Task: estimate the ML-r2SCAN meta-GGA result for the (110) surface of AcGaN2 (I-42d).
Answer: ionization potential (IP) 3.1 eV

Q: What does ML-r2SCAN meta-GGA give for the Mg₂InSbAs₄(010) surface (Pmn2₁)?
A: The ionization potential (IP) is 5.2 eV.

Task: estimate the ML-r2SCAN+rVV10 result for the (001) surface of TlSbS2 (P-1).
Answer: ionization potential (IP) 5.0 eV

Q: What does ML-r2SCAN+rVV10 give for the RbSn₂Br₅(102) surface (I4/mcm)?
A: The ionization potential (IP) is 6.2 eV.